Neural-network predictions for real and hypothetical materials (not simulated directly):

NiV2P3O12 (space group P-1)
functional: ML-r²SCAN+U shifted to the HSE06 gap
predicted onset above band gap: 0.01 eV

Bi2La4Se (space group R-3m)
functional: ML-r²SCAN+rVV10
interband ε2 (1 eV): 17

CuIrHfMg (space group F-43m)
functional: ML-DFT (r2SCAN)
Poisson ratio: 0.35

OSc2Pt2 (space group I4/mmm)
functional: ML-DFT (r2SCAN)
cohesive energy: 6.4 eV/atom

Zn2As2O7 (space group C2/m), neutral missing zinc atom, Zn-rich growth conditions
functional: ML-DFT (r2SCAN)
unrelaxed formation energy: 8 eV

BiCa8Sr6Sb11 (space group Pbcm)
functional: ML-r²SCAN+rVV10
formation energy with spin-orbit coupling: -1.2 eV/atom

Co2YF2 (space group I4/mmm)
functional: ML-DFT (r2SCAN)
hydrostatic bulk modulus: 81 GPa

Ir2SrLa3 (space group P4/mmm)
functional: ML-DFT (r2SCAN)
spin polarisation of current: 4 %